Surrogate-model predictions for possibly hypothetical materials:

Within ML-HSE06+SOC, In0.5Ga0.5Sb/In0.4375Al0.5625As0.25Sb0.75 on In0.75Al0.25As(110) (remark: this method failed a lab check) is found to have a CBO (In$_{0.4375}$Al$_{0.5625}$As$_{0.25}$Sb$_{0.75}$ − In$_{0.5}$Ga$_{0.5}$Sb) of 0.29 eV.
Within ML-HSE06+SOC, a Zn$_{0.4375}$Cd$_{0.3125}$Mg$_{0.25}$S$_{0.125}$Te$_{0.875}$/Ga$_{0.125}$In$_{0.875}$As heterostructure on InAs$_{0.5625}$Sb$_{0.4375}$(001) (remark: this method failed a lab check) is found to have a CBO (In$_{0.875}$Ga$_{0.125}$As − Zn$_{0.4375}$Cd$_{0.3125}$Mg$_{0.25}$S$_{0.125}$Te$_{0.875}$) of -1.30 eV.